Estimates for ideal, clean interfaces

Task: estimate the estimated r²SCAN+rVV10 result for Fm-3m PbF2(110) on an Immm CsS(101) substrate.
Answer: work of interfacial separation 0.42 J/m2

Task: estimate the estimated r²SCAN+rVV10 result for the HfSiO4(101) (zircon type)/Co(0001) interface (remark: this method failed a lab check: a work of adhesion's change between two substrates).
Answer: work of separation (WoS) 1.33 J/m2

Q: What does estimated r²SCAN+rVV10 give for P2_13 RhSi(110) on a R-3c Ni3C(10-14) substrate?
A: The work of interfacial separation is 4.47 J/m2.

Task: estimate the estimated r²SCAN+rVV10 result for R-3m KDyS2(10-14) on a Pa-3 PtAs2(110) substrate.
Answer: work of interfacial separation 0.73 J/m2

Task: estimate the estimated r²SCAN+rVV10 result for Cmcm TaB(111) on a Fm-3m TaN(100) substrate.
Answer: work of interfacial separation 3.47 J/m2

Task: estimate the estimated r²SCAN+rVV10 result for Fm-3m GeTe(110) on Fdd2 Ba3P4(110).
Answer: work of interfacial separation 0.67 J/m2

Q: What does estimated r²SCAN+rVV10 give for R-3m Bi2Se3(0001) on a P6_3/mmc BN(0001) substrate?
A: The work of interfacial separation is 0.26 J/m2.

Task: estimate the estimated r²SCAN+rVV10 result for P4/mmm NbRu(101) on an I4/mmm Bi2O2Te(103) substrate (remark: this method failed a lab check: work of separation).
Answer: work of interfacial separation 2.51 J/m2

Q: What does estimated r²SCAN+rVV10 give for TiN(001) on OsO2(101) (rutile structure) (remark: this method has passed no lab check, and failed one on pairs that react)?
A: The work of separation (WoS) is 2.57 J/m2.

Q: What does estimated r²SCAN+rVV10 give for Pm-3m ZrRh3(111) on Pm-3m YbPd(111)?
A: The work of interfacial separation is 3.14 J/m2.

Task: estimate the estimated r²SCAN+rVV10 result for Fd-3m LuIr2(111) on a Pbcn Mo2C(010) substrate.
Answer: work of interfacial separation 4.64 J/m2

Q: What does estimated r²SCAN+rVV10 give for Fm-3m NbC(100) on a P4/nmm LaCuOS(102) substrate (remark: this method failed a lab check: work of separation)?
A: The work of interfacial separation is 1.08 J/m2.

Q: What does estimated r²SCAN+rVV10 give for the N-terminated Ta2N(0001) (ε-Fe2N type)/TiAl(101) interface (remark: this method has passed no lab check, and failed one on pairs that react)?
A: The work of separation (WoS) is 3.73 J/m2.

Q: What does estimated r²SCAN+rVV10 give for I4/mmm In(101) on an I-42d CuInSe2(103) substrate (remark: this method failed a lab check: work of separation)?
A: The work of interfacial separation is 0.92 J/m2.

Task: estimate the estimated r²SCAN+rVV10 result for P-4m2 InGaSb2(100) [zincblende (110)] on a Pnma GdGaO3(001) substrate.
Answer: work of interfacial separation 0.7 J/m2

Q: What does estimated r²SCAN+rVV10 give for Fm-3m Ca(100) on P-3m1 SrMg2Sb2(0001) (remark: this method failed a lab check: work of separation)?
A: The work of interfacial separation is 1 J/m2.